Estimated by a model fitted to DFT

We ran estimated r2SCAN+rVV10 on Cmcm BaZnOS(110) on P42/mnm NiF2(100) and found that its work of separation per unit area is 1.05 J/m^2.

We ran estimated r2SCAN+rVV10 on R-3m Bi2GeTe4(0001) on P-62m CaAgAs(10-10) and found that its work of separation per unit area is 0.78 J/m^2.

When the I41/amd Mo2N (001)/Fm-3m LiF (100) interface is calculated with estimated r2SCAN+rVV10 (remark: this method failed a lab check: work of separation), the work of separation per unit area is 0.66 J/m^2.

When I4/mmm SrGa4(101) on P-6m2 NbN(10-12) is calculated with estimated r2SCAN+rVV10, the work of separation per unit area is 3.2 J/m^2.

We ran estimated r2SCAN+rVV10 on the P4/mmm FePt (001)/Pnma SrRuO3 (010) interface and found that its work of separation per unit area is 4.69 J/m^2.

We ran estimated r2SCAN+rVV10 on the Fm-3m Au (111)/P6/mmm VB2 (10-12) interface and found that its work of separation per unit area is 2.99 J/m^2.

We ran estimated r2SCAN+rVV10 on the I4/mmm Hf3Te2 (001)/Pnma Ba3GeO (010) interface (remark: this method failed a lab check: work of separation) and found that its work of separation per unit area is 0.68 J/m^2.

When the Fm-3m La (111)/F-43m BN (110) interface is calculated with estimated r2SCAN+rVV10 (remark: this method failed a lab check: work of separation), the work of separation per unit area is 1.7 J/m^2.

We ran estimated r2SCAN+rVV10 on the Immm V3B4 (001)/P42/mnm TaO2 (100) interface and found that its work of separation per unit area is 3.29 J/m^2.

When the P63mc GaN (11-20)/Fm-3m CeO2 (111) interface is calculated with estimated r2SCAN+rVV10, the work of separation per unit area is 1 J/m^2.

When the Cmcm SrSn (010)/Pm-3m SrHg (110) interface is calculated with estimated r2SCAN+rVV10, the work of separation per unit area is 0.76 J/m^2.

We ran estimated r2SCAN+rVV10 on the P21/m HfTe3 (001)/Fm-3m MgO (100) interface (remark: this method failed a lab check: work of separation) and found that its work of separation per unit area is 0.48 J/m^2.